Task: estimate the ML-r2SCAN+rVV10 result for an In2O3(100) [Ia-3]/Bi2O2Se(103) [I4/mmm] junction (remark: this method failed a lab check).
Answer: work of separation W_sep 1.4 J/m²

Q: What does ML-r2SCAN+rVV10 give for a ScSe(100) [Fm-3m]/GaN(11-20) [P6_3mc] junction (remark: this method failed a lab check)?
A: The work of separation W_sep is 1.7 J/m².